Surrogate-model predictions

Formula; Functional; Remark; Work of separation W_sep [J/m²]
hexagonal WN (10-10) on top of orthorhombic RuB2 (110); ML-r2SCAN+rVV10; -; 2.2
cubic HoRh (100) on top of orthorhombic NiB (111); ML-r2SCAN+rVV10; -; 3.9
tetragonal Ca4Bi2O (001) on top of orthorhombic ThS2 (011); ML-r2SCAN+rVV10; -; 0.7
Cmmm Nb5B6(010) on Fm-3m Cs2PtCl6(100); ML-r2SCAN+rVV10; this method failed a lab check: work of separation; 0.6
SiO2 (001) (I-42d) on top of tetragonal Ca4Bi2O (001); ML-r2SCAN+rVV10; -; 2.1
Fm-3m YSb(100) on R-3m Y2C(0001); ML-r2SCAN+rVV10; -; 1.7
hexagonal Hf3Al3C5 (0001) on top of rhombohedral InF3 (01-12); ML-r2SCAN+rVV10; this method failed a lab check: work of separation; 3.1
tetragonal Pt2Si (112) on top of hexagonal ZrNi3 (10-10); ML-r2SCAN+rVV10; -; 3.8
Fd-3m HfW2(110) on Fm-3m NdTe(100); ML-r2SCAN+rVV10; -; 2.4
cubic HoTl (110) on top of cubic MnSe (100); ML-r2SCAN+rVV10; this method failed a lab check: work of separation; 1.4
rhombohedral Sb (0001) on top of cubic CoSi (100); ML-r2SCAN+rVV10; -; 1.2
tetragonal BaO2 (001) on top of tetragonal AuI (001); ML-r2SCAN+rVV10; -; 0.3
Pm-3m MgPd(110) on Cc Ga2Se3(010); ML-r2SCAN+rVV10; this method failed a lab check: work of separation; 1.4
rhombohedral Bi (0001) on top of rhombohedral KHoS2 (0001); ML-r2SCAN+rVV10; this method failed a lab check: work of separation; 0.2
C2/m Ni3Sn4(100) on R-3 Mo3Te4(10-11); ML-r2SCAN+rVV10; -; 1.5
orthorhombic CrB4 (100) on top of cubic NbRh3 (110); ML-r2SCAN+rVV10; -; 5.4
cubic Nb3Sn (110) on top of orthorhombic ScGe (010); ML-r2SCAN+rVV10; -; 3.1
tetragonal K2UO4 (001) on top of cubic MgSe (100); ML-r2SCAN+rVV10; -; 0.3
Co(0001) on WB(112) (α-MoB structure); ML-r2SCAN+rVV10; this method has passed no lab check, and failed one on pairs that react; 4.3
orthorhombic PtF4 (100) on top of rhombohedral ZnSnF6 (01-12); ML-r2SCAN+rVV10; -; 1
hexagonal Ti5Si3 (10-10) on top of rhombohedral LaAlO3 (01-12); ML-r2SCAN+rVV10; this method failed a lab check: work of separation; 2
R-3m PtCoO2(01-12) on P6222 CrSi2(10-10); ML-r2SCAN+rVV10; this method failed a lab check: work of separation; 2.8
hexagonal Pt2Ge (10-10) on top of hexagonal Cr2AlC (0001); ML-r2SCAN+rVV10; -; 4.5
cubic Al (100) on top of cubic ThN (100); ML-r2SCAN+rVV10; -; 1.8
cubic PtIn2 (111) on top of hexagonal ZnS (0001)A; ML-r2SCAN+rVV10; this method failed a lab check: work of separation; 0.9
monoclinic ZnSiO3 (110) on top of trigonal SnS2 (0001); ML-r2SCAN+rVV10; -; 0.3
trigonal CaCd2P2 (10-11) on top of rhombohedral CaSnO3 (01-12); ML-r2SCAN+rVV10; -; 1
orthorhombic MgGeN2 (100) on top of tetragonal BaTe2 (112); ML-r2SCAN+rVV10; -; 1.1
I41/amd HfSiO4(110) on I-42m Cu2CdSiTe4(001); ML-r2SCAN+rVV10; -; 0.4
trigonal Ta2N (0001) on top of hexagonal Ta3AlC2 (0001); ML-r2SCAN+rVV10; -; 6.3
trigonal HfTe2 (0001) on top of cubic K2Pt (111); ML-r2SCAN+rVV10; this method failed a lab check: work of separation; 0.4
cubic Fe3O4 (100) on top of cubic Cu2O (110); ML-r2SCAN+rVV10; this method failed a lab check: work of separation; 1.5